Calculated results with some random noise added

| crystal | symmetry | system | theory | remark | result |
|---|---|---|---|---|---|
| β-Ga2O3 | C2/m | Mo on Ga's site | approximate HSE06 | - | ε(+1/0) − E_V 3.02 eV |
| monoclinic ZrO2 | - | nearest-neighbour pair of Ge at a site normally held by Zr and the Ti-on-Zr substitution | approximate HSE06 | - | -2/-3 level relative to the VBM 4.13 eV |
| corundum (Al2O3) | - | Mg on Al's site next to Y on Al's site | approximate HSE06 | - | transition level above valence band (+2/+1) 0.39 eV |
| HfO2 | Pca21 | single Ti atom replacing Hf next to one Al atom in place of a host Hf atom | approximate HSE06 | the host may rearrange around Al_Hf–Ti_Hf(+1) | +1/0 level, VBM-referenced 0.58 eV |
| diamond | - | single C interstitial with the Mg_C substitutional defect as its nearest neighbour | approximate HSE06 | Mg_C–C_i(+1) has rearranged away from the named sites | +1/-1 level, VBM-referenced 3.12 eV |
| HfZrO4 | Pc | nearest-neighbour configuration of substitutional Ta on the Hf site and the O interstitial, an ordered alloy | approximate HSE06 | - | E(-1/-2) − E_VBM 4.75 eV |
| 4H-SiC | - | pair made of a vanadium dopant on a Si site and a C monovacancy | approximate HSE06 hybrid DFT | - | transition level above valence band (+2/+1) 0.19 eV |
| wurtzite ZnO | - | one S atom in place of a host O atom paired with the N-on-O substitution at nearest-neighbour distance | approximate HSE06 | N_O–S_O can rearrange into a lower defect | transition level above valence band (+3/+2) 0.45 eV |
| zinc-blende GaAs | - | 1NN complex of a single Si atom replacing As with the Ga vacancy | approximate HSE06 | Si_As–v_Ga can rearrange into a lower defect | -2/-3 ionization level above the VBM 0.99 eV |